These calculated values have been blurred a little, so none is exact

approximate HSE06 predicts that zirconium replacing hafnium neighboring strontium replacing hafnium in baddeleyite-type HfO2 has an association energy (positive = bound) for Sr_Hf[−] + Zr_Hf[0] -> (Sr_Hf-Zr_Hf)[−] of 0.09 eV.